Estimates for ideal, clean interfaces

ML-estimated r2SCAN+rVV10 run on tetragonal zirconium dihydride (101)/AuCu3-type TmIn3 (100) stack finished: work of separation = 1.89 J/m^2
ML-estimated r2SCAN+rVV10 run on α2-Ti3Al (10-10)/L21 Co2MnGe (100) stack finished: work of separation = 4.98 J/m^2
ML-estimated r2SCAN+rVV10 run on rhombohedral copper indium oxide (01-12)/orthorhombic TcP3 (100) stack finished: work of separation = 1.43 J/m^2
ML-estimated r2SCAN+rVV10 run on hexagonal titanium (0001)/trigonal lanthanum oxide (0001) stack (remark: this method failed a lab check: work of separation) finished: work of separation = 2.17 J/m^2
ML-estimated r2SCAN+rVV10 run on cubic Sr3SnO (110)/fluorite-type dysprosium dihydride (110) stack finished: work of separation = 0.86 J/m^2
ML-estimated r2SCAN+rVV10 run on cubic HfRu (110)/hexagonal magnesium diboride (10-11) stack finished: work of separation = 3.75 J/m^2
ML-estimated r2SCAN+rVV10 run on P213 PdGa(100) on Pbcn W2C(111) finished: work of separation = 3.39 J/m^2
ML-estimated r2SCAN+rVV10 run on hexagonal tungsten carbide (10-10)/tantalum nitride (11-20) [P-62m] stack finished: work of separation = 3.14 J/m^2
ML-estimated r2SCAN+rVV10 run on Fm-3m Pd(100) on R-3m CaUO4(01-12) (remark: this method failed a lab check: work of separation) finished: work of separation = 1.25 J/m^2
ML-estimated r2SCAN+rVV10 run on P63/mmc Ru(0001) on Fm-3m Rh(110) finished: work of separation = 4.71 J/m^2
ML-estimated r2SCAN+rVV10 run on bcc cesium (100)/monoclinic Gd3BiO3 (100) stack (remark: this method failed a lab check: work of separation) finished: work of separation = 1.09 J/m^2
ML-estimated r2SCAN+rVV10 run on zinc-blende beryllium telluride (110)/cubic rubidium oxide (110) stack finished: work of separation = 0.46 J/m^2
ML-estimated r2SCAN+rVV10 run on B2 PrMg (110)/cubic ScPt (110) stack finished: work of separation = 2.12 J/m^2
ML-estimated r2SCAN+rVV10 run on I-42d CdGeAs2(101) on Pnma SrZnO2(001) finished: work of separation = 0.82 J/m^2
ML-estimated r2SCAN+rVV10 run on Fm-3m Pd(111) on P6/mmm YCo5(0001) finished: work of separation = 4.51 J/m^2
ML-estimated r2SCAN+rVV10 run on hexagonal BaAg5 (0001)/α-Al (110) stack finished: work of separation = 1.84 J/m^2
ML-estimated r2SCAN+rVV10 run on Fd-3m C(110) on I4/mmm K2HgO2(110) finished: work of separation = 0.44 J/m^2
ML-estimated r2SCAN+rVV10 run on tetragonal tungsten disilicide (101)/CsCl-type SmRh (111) stack finished: work of separation = 3.71 J/m^2
ML-estimated r2SCAN+rVV10 run on hexagonal lanthanum (0001)/trigonal Li2CeP2 (0001) stack (remark: this method failed a lab check: work of separation) finished: work of separation = 1.59 J/m^2
ML-estimated r2SCAN+rVV10 run on Ni(111) on ZrC(110) (rock salt structure) (remark: this method has passed no lab check, and failed one on pairs that react) finished: work of separation = 4.45 J/m^2
ML-estimated r2SCAN+rVV10 run on oP10-CrB4 (100)/olivine-type calcium orthogermanate (010) stack (remark: this method failed a lab check: work of separation) finished: work of separation = 1.94 J/m^2
ML-estimated r2SCAN+rVV10 run on rhombohedral nickel subsulfide (21-31)/tetragonal TaMoN (001) stack finished: work of separation = 1.39 J/m^2
ML-estimated r2SCAN+rVV10 run on rhombohedral bismuth (01-12)/tetragonal pentatungsten trisilicide (110) stack finished: work of separation = 2.2 J/m^2
ML-estimated r2SCAN+rVV10 run on tetragonal VNi3 (001)/orthorhombic silver(III) oxide (010) stack (remark: this method failed a lab check: work of separation) finished: work of separation = 8.03 J/m^2